Learned estimates of DFT results for materials that may not exist (not calculations).

ML-HSE06 run on BiS8Y5 [I-4] finished: high-frequency relative permittivity = 8
ML-r2SCAN run on As4H6N2S3 [P212121] finished: high-frequency relative permittivity = 4.6
ML-PBEsol+U run on AlGeO4 [Cmmm] finished: high-frequency relative permittivity = 4.9
ML-HSE06 run on Ca3P2 [C2/m] finished: high-frequency relative permittivity = 6.3
ML-r2SCAN run on BaTi2F10 [C2/c] finished: high-frequency relative permittivity = 2.6
ML-HSE06 run on LaI3 [Cmcm] finished: high-frequency relative permittivity = 5.0
ML-HSE06 run on In3S4Ta [I-43m] finished: high-frequency relative permittivity = 7.3
ML-r2SCAN run on H4O12Zr5 [P-3m1] finished: ε∞ (r2SCAN) = 3.9